Formula	Symmetry	Functional	Remark	Result
Cu3Au (111) in contact with ScPO4 (100)	-	ML-r2SCAN+rVV10 with HSE06 band edges	-	electron injection barrier 2.20 eV
Pb3VSc4O14	C2	ML-DFT-r2SCAN	-	heat of formation -2.50 eV atom⁻¹
Ru3Al on a-HfSiO4, interfacial oxygen 4.5 nm⁻²	-	ML-DFT-r2SCAN	a learned potential made the glass; this method failed a lab check	effective work function 4.97 eV
Ag3Au on a-HfO2	-	ML-DFT-r2SCAN	a learned potential made the glass; this method failed a lab check	effective work function 4.19 eV